Surrogate-model predictions for known or invented materials (not first-principles results).

Task: estimate the ML-r2SCAN+rVV10 result for the (0001) surface of SrAl2O4 (space group R-3m).
Answer: valence band maximum below the vacuum level 5.26 eV

Q: What does ML-r²SCAN give for the (100) surface of ZnSeO4 (space group I-4)?
A: The valence band maximum below the vacuum level is 8.84 eV.

Task: estimate the ML-r²SCAN result for the (0001) surface of KLaO2 (space group R-3m).
Answer: valence band maximum below the vacuum level 1.97 eV

Task: estimate the ML-r2SCAN+rVV10 result for the (010) surface plane of ordered ZnTe0.5S0.5 (space group Pna2_1, orthorhombic).
Answer: valence band maximum below the vacuum level 5.82 eV

Task: estimate the ML-r2SCAN+rVV10 result for the (10-14) surface plane of CsGaTe2 (space group R-3m, rhombohedral).
Answer: valence band maximum below the vacuum level 4.45 eV

Q: What does ML-r²SCAN give for the (001) surface of CsAsO3 (space group C2/m)?
A: The valence band maximum below the vacuum level is 5.40 eV.

Q: What does ML-r2SCAN+U give for the (11-20) surface plane of CuGe4FeO6 (space group P6_3/mmc, hexagonal)?
A: The valence band maximum below the vacuum level is 5.13 eV.

Q: What does ML-r2SCAN+U give for the (001) surface of NaLiFe2Zr4O12 (space group C2/m)?
A: The valence band maximum below the vacuum level is 5.48 eV.

Task: estimate the ML-r²SCAN result for the (010) surface plane of AuInTeS (space group Cc, monoclinic).
Answer: valence band maximum below the vacuum level 5.82 eV

Q: What does ML-r²SCAN give for the (130) surface plane of BaHf4N6 (space group Cmcm, orthorhombic)?
A: The valence band maximum below the vacuum level is 3.34 eV.

Task: estimate the ML-r2SCAN+U+rVV10 result for the (110) surface plane of Cs8Cr3TeO16 (space group Pm, monoclinic).
Answer: valence band maximum below the vacuum level 4.71 eV

Q: What does ML-r2SCAN+rVV10 give for the (01-12) surface plane of TlIn2Br3 (space group P-3m1, trigonal)?
A: The valence band maximum below the vacuum level is 5.02 eV.

Q: What does ML-r2SCAN+rVV10 give for the (10-1) surface of Rb2GaAlS4 (space group Cm)?
A: The valence band maximum below the vacuum level is 4.69 eV.

Task: estimate the ML-r²SCAN result for the (11-26) surface plane of InF3 (space group R-3c, rhombohedral).
Answer: valence band maximum below the vacuum level 9.26 eV

Q: What does ML-r²SCAN give for the (20-1) surface plane of Cu2ZrO2Se (space group C2/m, monoclinic)?
A: The valence band maximum below the vacuum level is 4.93 eV.

Q: What does ML-r2SCAN+rVV10 give for the (010) surface of AgGaTeSe (space group Cc)?
A: The valence band maximum below the vacuum level is 5.60 eV.